Estimated by a model fitted to DFT

Task: estimate the ML-estimated HSE06 result for a single In atom replacing Ga next to a single Re atom replacing Ga in β-Ga2O3 (C2/m).
Answer: reaction energy gain for In_Ga(0) + Re_Ga(+2) → In_Ga–Re_Ga(+2) -0.01 eV

Task: estimate the ML-predicted HSE06 result for Sc substituting for Ga with the Y_Ga substitutional defect as its nearest neighbour in wurtzite GaN.
Answer: binding energy with pair and constituents neutral 0 eV

Task: estimate the estimated HSE06 result for a lithium atom occupying a boron site next to substitutional silicon on the arsenic sublattice in zinc-blende BAs.
Answer: Fermi-level-dependent binding energy at the conduction band's bottom -1.42 eV

Q: What does surrogate HSE06 give for a nearest-neighbor pair of a K_i interstitial and a Sr atom occupying a Mg site in MgO (Fm-3m)?
A: The energy released by the reaction Sr_Mg(0) + K_i(+1) + 2 e⁻ → Sr_Mg–K_i(-1) is 0.03 eV.

Task: estimate the ML-estimated HSE06 result for an extra Cl atom between lattice sites adjacent to one W atom in place of a host In atom in cubic In2O3.
Answer: binding energy with the Fermi level at the host's own trapped hole's level -0.99 eV

Q: What does ML-predicted HSE06 give for Be on Al's site next to Cl on N's site in 2H-AlN?
A: The binding energy with pair and constituents neutral is 5.47 eV.

Task: estimate the ML-HSE06 result for a complex of B replacing a C atom and an O interstitial in C (Fd-3m).
Answer: complex binding energy, B_C(-1) + O_i(0) + h⁺ → B_C–O_i(0) 1.43 eV

Q: What does ML-estimated HSE06 give for interstitial N next to interstitial Ni in diamond cubic Si (Fd-3m)?
A: The fixed-charge binding energy (q = 0) is 0.76 eV.

Q: What does ML-estimated HSE06 give for the Be-on-Zr substitution adjacent to one Sc atom in place of a host Hf atom in HfZrO4 (Pc) (an ordered alloy)?
A: The binding energy (attraction positive) for Be_Zr(+1) + Sc_Hf(0) → Be_Zr–Sc_Hf(+1) is 1.15 eV.

Q: What does ML-estimated HSE06 give for Ca occupying one Al site and substitutional Re on the Al site on neighbouring sites in corundum (Al2O3)?
A: The stabilization energy of the pair in Ca_Al(0) + Re_Al(+3) → Ca_Al–Re_Al(+3) is 1.39 eV.

Q: What does ML-HSE06 give for Fe substituting for Ge immediately neighbouring a single I atom replacing O in quartz-type GeO2?
A: The binding energy of the pair in charge state -1 is 1.21 eV.

Q: What does surrogate HSE06 give for a nearest-neighbor pair of a F atom at an interstitial site and a Cl atom occupying a S site in 2H-MoS2 (P63/mmc)?
A: The energy released by the reaction Cl_S(0) + F_i(-1) → Cl_S–F_i(-1) is 0.26 eV.

Q: What does estimated HSE06 give for the first-neighbour pair formed by the As_O substitutional defect and an interstitial Cr atom in monoclinic HfO2 (P21/c)?
A: The defect-pair binding energy for As_O(-1) + Cr_i(-1) → As_O–Cr_i(-2) is 0.4 eV.

Task: estimate the ML-HSE06 result for the 1NN complex of the Sn_Y substitutional defect with Cu on the Y sublattice in cubic Y2O3 (Ia-3).
Answer: binding energy for Cu_Y(0) + Sn_Y(+1) → Cu_Y–Sn_Y(+1) 0.58 eV

Q: What does ML-HSE06 give for the Ge_Sn-Na_Sn complex in α-SnO (P4/nmm)?
A: The binding energy at E_F = mid-gap is 0.08 eV.

Q: What does estimated HSE06 give for substitutional B on the Si sublattice next to a F_i interstitial in 4H-SiC?
A: The binding energy of the -2 complex is -0.52 eV.

Q: What does ML-estimated HSE06 give for Al on In's site next to Sc on Zn's site in crystalline InGaZnO4, with Ga and Zn ordered in rows?
A: The binding energy for all-neutral constituents is 0.08 eV.

Q: What does ML-predicted HSE06 give for the Al_Hf-F_O complex in zircon-type HfSiO4?
A: The binding energy of the pair in charge state -2 is -0.16 eV.

Q: What does ML-HSE06 give for the P-on-S substitution paired with the Sc_Zn substitutional defect at nearest-neighbour distance in zinc-blende ZnS (F-43m)?
A: The binding energy (positive if they attract) (P_S(-1) + Sc_Zn(+1) → P_S–Sc_Zn(0)) is 0.79 eV.

Task: estimate the ML-predicted HSE06 result for a nearest-neighbor pair of tungsten on the gallium site and beryllium substituting for gallium in zinc-blende GaAs (F-43m).
Answer: binding energy of the neutral pair 1.3 eV

Q: What does ML-HSE06 give for Zr at a site normally held by Ti as a nearest neighbour of the Na_Ti substitutional defect in tetragonal SrTiO3 (I4/mcm)?
A: The binding energy (positive if they attract) (Na_Ti(-1) + Zr_Ti(0) + h⁺ → Na_Ti–Zr_Ti(0)) is 0.12 eV.

Task: estimate the ML-HSE06 result for a single Re atom replacing In immediately neighbouring substitutional Sc on the In site in zinc-blende InP (F-43m).
Answer: fixed-charge binding energy (q = 0) 0.04 eV

Task: estimate the estimated HSE06 result for a single Sb atom replacing Zr next to a single Sc atom replacing Si in zircon, ZrSiO4.
Answer: pair binding energy (Sb_Zr(+1) + Sc_Si(-1) → Sb_Zr–Sc_Si(0)) 0.64 eV

Q: What does ML-HSE06 give for Sb on the Si sublattice immediately neighbouring a single H interstitial in α-quartz SiO2?
A: The binding energy for E_F pinned at the valence band's top is -1.14 eV.

Q: What does surrogate HSE06 give for a F_O substitution beside Cl replacing an O atom in sinoite (Si2N2O)?
A: The binding energy (positive if they attract) (Cl_O(+1) + F_O(+1) → Cl_O–F_O(+2)) is -0.37 eV.

Task: estimate the ML-estimated HSE06 result for silicon-site yttrium complexed with vanadium in an interstitial position in beta-silicon nitride (P63/m, hexagonal).
Answer: binding energy (positive if they attract) (between neutral defects) 4.02 eV

Q: What does ML-HSE06 give for a V_Ti vacancy beside Ge on the Ti site in anatase TiO2 (I41/amd)?
A: The binding energy with the Fermi level at the conduction band's bottom is 0.2 eV.

Q: What does ML-estimated HSE06 give for Cl replacing a Ge atom next to Lu replacing a Ge atom in diamond-cubic Ge (Fd-3m)?
A: The E_B (neutral) is 2.22 eV.

Task: estimate the ML-estimated HSE06 result for a nearest-neighbor pair of P replacing a Zr atom and Hf substituting for Zr in m-ZrO2.
Answer: binding energy with pair and constituents neutral 0.02 eV

Task: estimate the estimated HSE06 result for one Nb atom in place of a host W atom in the first coordination shell of Re at a site normally held by W in bulk 2H-WSe2.
Answer: binding energy with pair and constituents neutral 1.45 eV

Task: estimate the ML-HSE06 result for an extra Cu atom between lattice sites as a nearest neighbour of the Cu interstitial in wurtzite BeO.
Answer: energy gain upon Cu_i(-1) + Cu_i(-1) → Cu_i–Cu_i(-2) 0.7 eV

Task: estimate the estimated HSE06 result for the first-neighbour pair formed by a single Sn vacancy and Se at a site normally held by O in rutile SnO2 (P42/mnm).
Answer: binding energy (positive if they attract) (Se_O(0) + v_Sn(0) → Se_O–v_Sn(0)) 4.11 eV